Within ML-DFT (r2SCAN), a neutral C monovacancy (V_C) in HfCr2CP (Cmcm, #63) (C-rich chemical potentials) is found to have a formation energy of 1.7 eV.